Neural-network predictions for real and hypothetical materials

Formula & Space group & System & Theory & Remark & Result \\
\hline
monoclinic CrNi₃Rh₂ (100) & C2/m, #12 & - & ML-r²SCAN & - & surface energy 2.31 J/m² \\
orthorhombic SrErCuS₃ & Cmcm, #63 & paired Sr-on-Er and Er-on-Sr antisites, charge: 0 & ML-r²SCAN & - & energy to exchange two nearby atoms 1.60 eV \\
bilayer SrSO3 & - & - & ML-r2SCAN+rVV10 & this method failed a lab check & work of separation 0.317 J/m² \\
monoclinic KNaSb₄O₁₁ & C2/m, #12 & - & ML-r²SCAN & - & electronic permittivity by r2SCAN 3.13 \\